Estimated by a model fitted to DFT

{"formula": "α-Al2O3", "case": "nearest-neighbor pair of Fe substituting for Al and Be substituting for Al", "xc": "ML-HSE06", "remark": "shallow levels aren't counted", "(+3/+2) level measured from the valence band maximum [eV]": 0.04}
{"formula": "zircon, ZrSiO4", "case": "C on O's site next to Zn on Si's site", "xc": "ML-estimated HSE06", "remark": "shallow levels aren't counted", "transition level above valence band (-2/-4) [eV]": 4.74}